Machine-learning estimates, not calculations

With estimated r2SCAN+rVV10, we obtain for Im-3m Nb(110) on Pm-3m RuAl(100) a work of separation of 5.53 J m⁻².
With estimated r2SCAN+rVV10, we obtain for cubic LiH(100) with a tetragonal WO3(001) overlayer a work of separation of 0.66 J m⁻².
With estimated r2SCAN+rVV10, we obtain for P4/mmm FePt(100) on P21/c LaVO4(010) (remark: this method failed a lab check: work of separation) a work of separation of 1.24 J m⁻².
Calculations on cubic KTaO3(110) with a cubic PtIn2(110) overlayer with estimated r2SCAN+rVV10 (remark: this method failed a lab check: work of separation) yield a work of separation of 0.83 J m⁻².
With estimated r2SCAN+rVV10, we obtain for rhombohedral CaPtF6(11-20) with a monoclinic Pt3Si(11-1) overlayer (remark: this method failed a lab check: work of separation) a work of separation of 0.94 J m⁻².
Calculations on cubic Na2Se(111) with a rhombohedral Sb(0001) overlayer with estimated r2SCAN+rVV10 (remark: this method failed a lab check: work of separation) yield a work of separation of 0.25 J m⁻².
With estimated r2SCAN+rVV10, we obtain for trigonal Ti2O(0001) with a hexagonal Zr5Si3(0001) overlayer a work of separation of 4.13 J m⁻².
With estimated r2SCAN+rVV10, we obtain for orthorhombic DyCl3(021) with a tetragonal Pt2Si(101) overlayer (remark: this method failed a lab check: work of separation) a work of separation of 0.58 J m⁻².
With estimated r2SCAN+rVV10, we obtain for tetragonal TiH2(112) with a hexagonal Be(0001) overlayer a work of separation of 2.46 J m⁻².
With estimated r2SCAN+rVV10, we obtain for Al(001)/WO3(001) (monoclinic tungsten trioxide structure) (remark: this method failed a lab check: a work of adhesion's change between two substrates) a work of separation of 1.49 J m⁻².
With estimated r2SCAN+rVV10, we obtain for cubic AuZn(111) with a rhombohedral NiS(11-20) overlayer a work of separation of 1.44 J m⁻².
Calculations on cubic YPt2(100) with a cubic TmMg(100) overlayer with estimated r2SCAN+rVV10 yield a work of separation of 3.74 J m⁻².
With estimated r2SCAN+rVV10, we obtain for P-6m2 NbN(10-11) on Imm2 Cu2GeTe3(121) a work of separation of 2.38 J m⁻².
With estimated r2SCAN+rVV10, we obtain for Ce(001)/MgSiN2(100) (β-NaFeO2 structure) (remark: this method failed its lab check) a work of separation of 2.13 J m⁻².
With estimated r2SCAN+rVV10, we obtain for P4/mmm NbRu(101) on P42/mnm MgF2(100) (remark: this method failed a lab check: work of separation) a work of separation of 1.46 J m⁻².
Calculations on Pm-3m CuAu3(111) on R-3c AlF3(10-11) with estimated r2SCAN+rVV10 (remark: this method failed a lab check: work of separation) yield a work of separation of 0.34 J m⁻².
With estimated r2SCAN+rVV10, we obtain for cubic SrS(100) with a cubic GeTe(110) overlayer a work of separation of 0.39 J m⁻².
Calculations on Fd-3m YRh2(111) on P63/mmc Ho(10-10) with estimated r2SCAN+rVV10 yield a work of separation of 3.61 J m⁻².
With estimated r2SCAN+rVV10, we obtain for orthorhombic ZrSi2(021) with a hexagonal YB2(11-20) overlayer a work of separation of 2.25 J m⁻².
Calculations on cubic Mo(100) with an orthorhombic ZrSi2(001) overlayer with estimated r2SCAN+rVV10 yield a work of separation of 4.52 J m⁻².
With estimated r2SCAN+rVV10, we obtain for triclinic HfZrO4(001) [baddeleyite (001)] with a rhombohedral SnSb2Te4(0001) overlayer a work of separation of 0.35 J m⁻².
With estimated r2SCAN+rVV10, we obtain for tetragonal AgYTe2(001) with a hexagonal Zn(0001) overlayer (remark: this method failed a lab check: work of separation) a work of separation of 0.46 J m⁻².
With estimated r2SCAN+rVV10, we obtain for rhombohedral CaCN2(11-20) with a tetragonal PdHg(101) overlayer (remark: this method failed a lab check: work of separation) a work of separation of 0.72 J m⁻².
Calculations on R-3m B(01-12) on Pmc21 ScAlN2(010) [wurtzite (10-10)] with estimated r2SCAN+rVV10 yield a work of separation of 3.08 J m⁻².